Machine-learning estimates, not calculations

Crystal  Functional  Remark  Interfacial work of separation [J/m^2]
Os(0001) on Ta2O5(110)  ML-predicted r2SCAN+rVV10  this method failed a lab check: a work of adhesion's change between two substrates  1.47
Sc(0001) on TaSi2(10−11)  ML-predicted r2SCAN+rVV10  this method has passed no lab check, and failed one on pairs that react  3.32
P63/mcm Hf5Si3(10-10) on Fd-3m YPt2(100)  ML-predicted r2SCAN+rVV10  -  3.64
W(110) [Im-3m]/cubic Ag(110) interface  ML-predicted r2SCAN+rVV10  -  2.86
orthorhombic P(010)/cubic Na3OCl(110) interface  ML-predicted r2SCAN+rVV10  -  0.44
P4/nmm InBi(102) on P63mc AlN(11-20)  ML-predicted r2SCAN+rVV10  this method failed a lab check: work of separation  0.74
cubic SrHg(110)/orthorhombic YSi(001) interface  ML-predicted r2SCAN+rVV10  -  1.33
orthorhombic Pd7Se4(110)/hexagonal AlTi4N3(0001) interface  ML-predicted r2SCAN+rVV10  -  4.41
Cmcm ZrGe2(010) on Fm-3m ScSe(100)  ML-predicted r2SCAN+rVV10  -  2.69
cubic NiAl(110)/tetragonal ZrAl3(101) interface  ML-predicted r2SCAN+rVV10  -  2.85
cubic PaN(111)/trigonal Ag2F(01-11) interface  ML-predicted r2SCAN+rVV10  -  3.61
Nb(110) on InTaO4(010)  ML-predicted r2SCAN+rVV10  this method failed a lab check: a work of adhesion's change between two substrates  2.71
Pd(001) on B-ended MgB2(10−14)  ML-predicted r2SCAN+rVV10  this method has passed no lab check, and failed one on pairs that react  3.96
cubic Cu(110)/orthorhombic Pt2Ge3(100) interface  ML-predicted r2SCAN+rVV10  -  2.85
tetragonal NbGa3(001)/cubic ScRh3(100) interface  ML-predicted r2SCAN+rVV10  -  5.5